FeZr3F15 (R-3c) by ML-HSE06 hybrid DFT -> optical dielectric constant 2.62
a-SiO2/crystalline V3MoN4 interface by ML-r2SCAN meta-GGA (remark: a learned potential made the glass; this method failed a lab check) -> gate electrode EWF 3.88 eV
Fr3TiCl6·4H2O (Immm) by ML-r²SCAN+U -> hole mass 20.2 m_e
Mn3 P4 (C2/m) by ML-r2SCAN meta-GGA -> plasma frequency ω_p 2.55 eV
Ge3 O20 Sn7 (Cmmm), niobium incorporated on the germanium sublattice, Δμ at the growth limit of lowest defect ΔH_f by ML-r²SCAN with HSE06 band edges (remark: further charges may be stable) -> energy of defect formation with the Fermi level at the gap centre -0.54 eV
Ca1 Mg4 Te5(1 1 2) slab (I-4) by ML-r²SCAN+rVV10 -> surface energy per unit area 0.47 J/m²
amorphous SiO2/HfO2 with a mixed-oxide dipole layer (75% Cs, 25% C) by ML-r2SCAN meta-GGA (remark: a learned potential made the glass; this method failed a lab check; the HfO2 is largely crystalline) -> gate threshold voltage shift -1.973 V
RhSi/6H-SiC(000-1) Schottky junction by ML-r2SCAN meta-GGA -> interfacial energy σ 1.75 J/m²
amorphous Ga28.7Al7Mg5.3O58.9 by an ML model of a learned potential -> density 3.92 g cm⁻³
As2 Se5 Si1(1 1 -1) slab (C2/m) by ML-r²SCAN+rVV10 -> valence band maximum below the vacuum level 5.44 eV
Ba1 Ce1 Fe2 O6 (Cmcm) by ML-r²SCAN+U -> B_0 158 GPa
Ac1 Bi1 O4 (P21/c) by ML-HSE06 hybrid DFT -> optical dielectric constant 4.48